Estimates, from a fitted model

Columns: ML-estimated band gap [electronvolts]; ML-estimated Young's modulus [gigapascals]; ML-estimated volume per atom [Å³]; ML-estimated bulk modulus [GPa]
CsLu₃.₅Sc₃.₅S₁₁ 1.97 83 23.5 60
IrI₃Pb₀.₇₅Sr₂.₂₅O₁₂ 1.97 61 16.01 49.8
CsCuSb2Se4 1.11 32.9 29.3 23.9
ZnHg₅O₆ [Fm-3m, no. 225] 2.16 44.9 15.25 62
Na2Ca3Se4 3.46 55 26.0 39.0
Na₂ZnCrSO₈ 2.69 51 13.23 40.8
Gd₇Ge₂Sb₃O₁₉ 3.99 123 13.90 118
Lu₄Ga₀.₉₅Fe₀.₀₅SbS₉ 1.85 80 21.5 70